Machine-learned estimates follow: all values approximate what the named method would give, and none is a calculation or measurement. Some random noise has been added.

The ML-r²SCAN relaxed separation work for AlF3(01-12) coated with TiN(001), with 6.2 atoms/nm² of P at the boundary (remark: not checked against measurements) is about 0.2 J/m².
Evaluating the interfacial work of separation (both surfaces relaxed, impurity retained by the one that binds it more strongly) for the interface between CuAu(101) and tetragonal zirconia-type HfO2(101) containing O at an areal density of 4.5 nm^-2 (remark: this method failed a lab check: a work of adhesion's change between two substrates) with ML-r2SCAN+rVV10 gives 1.29 J/m².
The pairing energy (neutral pair from neutral constituents, energy cost of separating the pair) for interstitial lithium complexed with a boron dopant on a beryllium site (Liᵢ–B_{Be}) in bromellite (beryllia), according to ML-HSE06, is about 1.23 eV.
The ML-HSE06 result for the binding energy (positive if they attract) (between neutral defects) of Au on Si's site next to interstitial C in zinc-blende SiGe (F-43m, an ordered alloy) is about 0.91 eV.
Our ML-r²SCAN estimate of the work of adhesion (energy per area to part the interface into relaxed surfaces, leaving the impurity where the energy is lower) for the Al(001)/MoSi2(001) stack with Zr at a dose of 9.8e14 cm^-2 between the layers (remark: not checked against measurements) is 3.41 J/m².
With exchange and correlation described by ML-HSE06, the E<sub>bind</sub> (neutral defects, isolated defects minus complex) for As at the Ge position adjacent to Cu at the Ge position in zinc-blende SiGe (chemically ordered alloy) is 0.9 eV.
